# Machine-learning estimates for possibly hypothetical materials

ML-HSE06 + SOC gives the junction between Ga0.5In0.5Sb and In0.375Al0.625As0.5Sb0.5 (substrate: In0.4375Al0.5625Sb(001)) (remark: this method failed a lab check) a hole barrier from the first layer into the second of 0.33 eV.

ML-r²SCAN gives ZnTiB2 (space group P2_1) a bulk modulus of 188 GPa.

ML-r2SCAN+rVV10 with HSE06 band edges predicts that a VB2(10-11) contact on hexagonal TaTe2(0001) (remark: this method failed a lab check) has an electron barrier of 0.17 eV.

ML-r²SCAN predicts that non-crystalline Ge0.96Y0.04O1.98 (remark: a learned potential made the glass) has a formation energy of -2.15 eV/atom.

ML-r2SCAN+rVV10 predicts that the (10-11) surface of Sc2CCl2 (space group P-3m1) has a surface energy of 0.53 J/m2.

ML-r²SCAN predicts that Dy2Si3Co7 (space group P-6m2) has a formation energy of -0.43 eV/atom.

ML-r²SCAN predicts that HfTaC (space group R-3m) has a resistivity at 300 K of 26.3 μΩ cm.

ML-r2SCAN+rVV10 gives monolayer phosphorene on In(101) a unrelaxed work of separation of 0.51 J/m².

ML-r²SCAN gives SnBeCu2Te4 (space group I-4) a mean lattice thermal conductivity with one isotope of each element at 300 K by the Boltzmann equation in r2SCAN of 9.5 W/(m K).

ML-r²SCAN predicts that Y3Ni4Ru2Ga2 (space group Immm) has an estimated band gap of 0.00 eV.

ML-r2SCAN+rVV10 gives trigonal SiO2(10-10) on top of ScSe(100) (remark: this method failed a lab check) a work of separation of 2.36 J/m².

ML-r²SCAN gives amorphous Co43Hf31Mo26 oxide (remark: a learned potential made the glass) a static dielectric constant of 15.0.

ML-r2SCAN+rVV10 predicts that Y6Ge3TeS2 (space group C2/m) has a bulk modulus of 73 GPa.

ML-r²SCAN predicts that a neutral Al vacancy (V_Al) in SnAl8 (space group I4/mmm) (Al-rich chemical potentials) has a formation energy of 0.27 eV.

ML-r2SCAN+rVV10 gives non-crystalline Nb0.78Mg0.22O2.17 (remark: a learned potential made the glass) a density of 4.29 g/cm³.

ML-r2SCAN with hybrid band edges predicts that amorphous Be2Y2O5 on Si (remark: a learned potential made the glass; this method failed a lab check) has an electron barrier of 2.15 eV.

ML-r2SCAN on a learned potential's paths predicts that migration of the O interstitial in Ti2Ba3O7 (space group Cmcm) (path: the easiest) has a migration barrier of 0.92 eV.

ML-r²SCAN gives C10H14S2 (001) (space group C2/c) a surface energy of 0.05 J/m2.

ML-r2SCAN+U and PBEsol+U gives IrNiSr2O6 (space group P1) an electronic permittivity of 9.0.

ML-r²SCAN gives HfO7N2 (11-20) (space group R-3) an ionization potential of 8.44 eV.

ML-r2SCAN+rVV10 predicts that a neutral Al vacancy (V_Al) in AlNi5Co2 (space group I4/mmm) (Al-rich chemical potentials) has a formation energy of 3.26 eV.

ML-r2SCAN+U predicts that Au2NiF8 (space group P2_1/c) (remark: without LO-TO splitting) has a highest zone-center phonon of 641 cm-1.

ML-HSE06 gives GaInCu2O5 (space group R3m) an estimated band gap of 2.04 eV.

ML-r2SCAN+rVV10 with HSE06 band edges gives Co(0001) on HfO2(001) (tetragonal zirconia structure) an electron barrier of 1.94 eV.

ML-r2SCAN+U gives MnVNaO4 (110) (space group P4_122) an ionization potential of 4.67 eV.

ML-HSE06 predicts that an In-for-Cd substitution (In_Cd) in ZnCd2Te2Se (space group Cmc2_1) (remark: further charges may be stable) has a transition level above valence band (+1/0) of 1.76 eV.

ML-r²SCAN gives non-crystalline Si0.19Te0.16S0.65 (remark: a learned potential made the glass) a static dielectric constant of 7.7.

ML-r²SCAN predicts that PtBaTeO6 (10-11) (space group P312) has an ionization potential of 5.35 eV.

ML-r2SCAN+rVV10 predicts that amorphous Zn50Si50 oxide (remark: a learned potential made the glass) has a Young's modulus of 72 GPa.

ML-r2SCAN on a learned potential's paths predicts that Na migration by the interstitial mechanism in Na2TaNbO6 (space group R3) (charge: 1, path: the easiest) has a migration barrier of 0.54 eV.

ML-r2SCAN+rVV10 predicts that Pt3Sn(111) on top of B-terminated Mo2B(001) (remark: this method failed a lab check) has a work of separation of 3.49 J/m².

ML-HSE06 + SOC predicts that Si0.78125Ge0.21875/Si0.625Ge0.25Sn0.125 on GaAs(001) (remark: this method failed a lab check) has a hole barrier from the first layer into the second of -0.16 eV.